Estimates for ideal, clean interfaces

{"formula": "V₈N(110) [P4₂/mnm]/nickel monosilicide (111) [Pnma]", "xc": "ML-r2SCAN+rVV10", "work of separation [J/m²]": 4.84}
{"formula": "Co₂AlSi₂(0001) [P3̄m1]/chromium triiodide (0001) [R3̄]", "xc": "ML-r2SCAN+rVV10", "remark": "this method failed a lab check: work of separation", "work of separation [J/m²]": 0.45}
{"formula": "P42/mnm IrO2(110) on Fm-3m ScSb(100)", "xc": "ML-r2SCAN+rVV10", "work of separation [J/m²]": 3.2}
{"formula": "nickel carbide (112̄3) [R3̄c]/RbHoO₂(101̄4) [R3̄m]", "xc": "ML-r2SCAN+rVV10", "remark": "this method failed a lab check: work of separation", "work of separation [J/m²]": 1.19}
{"formula": "Pd₂₀Te₇(112̄0) [R3̄]/tungsten(111) [Im3̄m]", "xc": "ML-r2SCAN+rVV10", "work of separation [J/m²]": 3.97}
{"formula": "iron(111) [Im3̄m]/titanium trisulfide (001) [P2₁/m]", "xc": "ML-r2SCAN+rVV10", "remark": "this method failed a lab check: work of separation", "work of separation [J/m²]": 2.23}
{"formula": "tungsten carbide (112̄0) [P6̄m2]/pentatantalum trisilicide (101) [I4/mcm]", "xc": "ML-r2SCAN+rVV10", "work of separation [J/m²]": 5.46}
{"formula": "LaPb₃(100) [Pm3̄m]/lead(100) [Fm3̄m]", "xc": "ML-r2SCAN+rVV10", "work of separation [J/m²]": 1.28}
{"formula": "R-3m MoB2(10-11) on Cmcm TiSi2(010)", "xc": "ML-r2SCAN+rVV10", "work of separation [J/m²]": 3.97}
{"formula": "I4/mcm CuAl2(101) on R-3m BaTiF6(11-20)", "xc": "ML-r2SCAN+rVV10", "remark": "this method failed a lab check: work of separation", "work of separation [J/m²]": 0.42}
{"formula": "Gd₂BiO₂(001) [I4/mmm]/platinum(II) sulfide (101) [P4₂/mmc]", "xc": "ML-r2SCAN+rVV10", "remark": "this method failed a lab check: work of separation", "work of separation [J/m²]": 3.01}
{"formula": "NdZn(100) [Pm3̄m]/bismuth vanadate (010) [C2/c]", "xc": "ML-r2SCAN+rVV10", "remark": "this method failed a lab check: work of separation", "work of separation [J/m²]": 2.7}
{"formula": "molybdenum(100) [Im3̄m]/hafnium disulfide (0001) [P3̄m1]", "xc": "ML-r2SCAN+rVV10", "remark": "this method failed a lab check: work of separation", "work of separation [J/m²]": 2.15}
{"formula": "Pm-3m Cu3Au(100) on I-42m Cu2CdGeTe4(001)", "xc": "ML-r2SCAN+rVV10", "remark": "this method failed a lab check: work of separation", "work of separation [J/m²]": 1.8}
{"formula": "iridium(110) [Fm3̄m]/ruthenium(0001) [P6₃/mmc]", "xc": "ML-r2SCAN+rVV10", "work of separation [J/m²]": 5.23}
{"formula": "Fd-3m Ca2Ta2O7(110) on Fm-3m Na2O(110)", "xc": "ML-r2SCAN+rVV10", "work of separation [J/m²]": 1.28}
{"formula": "TaIr₃(100) [Pm3̄m]/LaPt₂(111) [Fd3̄m]", "xc": "ML-r2SCAN+rVV10", "work of separation [J/m²]": 4.18}
{"formula": "iron(110) on zirconium disilicide (001)", "xc": "ML-r2SCAN+rVV10", "remark": "this method has passed no lab check, and failed one on pairs that react", "work of separation [J/m²]": 3.66}
{"formula": "IrGe(001) [Pnma]/barium triselenide (101) [P4̄2₁m]", "xc": "ML-r2SCAN+rVV10", "remark": "this method failed a lab check: work of separation", "work of separation [J/m²]": 1.02}
{"formula": "Pm-3m ScPt3(100) on I41/a BaMoO4(001)", "xc": "ML-r2SCAN+rVV10", "remark": "this method failed a lab check: work of separation", "work of separation [J/m²]": 1.38}
{"formula": "manganese antimonide (101̄1) [P6₃/mmc]/SrNiF₆(112̄0) [R3̄m]", "xc": "ML-r2SCAN+rVV10", "remark": "this method failed a lab check: work of separation", "work of separation [J/m²]": 2.52}
{"formula": "Ir(001) on YB2(10−11) (aluminium diboride structure)", "xc": "ML-r2SCAN+rVV10", "remark": "this method has passed no lab check, and failed one on pairs that react", "work of separation [J/m²]": 4.47}
{"formula": "niobium phosphide (001) [I4₁md]/indium(101) [I4/mmm]", "xc": "ML-r2SCAN+rVV10", "work of separation [J/m²]": 2.85}
{"formula": "SrAg₅(101̄0) [P6/mmm]/tungsten ditelluride (001) [Pmn2₁]", "xc": "ML-r2SCAN+rVV10", "work of separation [J/m²]": 1.04}